# A fitted model's guesses for possibly hypothetical materials

When Mg2CoTe3 in Imm2 is calculated with ML-r2SCAN+rVV10, the net magnetic moment μ is 0.00 Bohr magnetons per atom.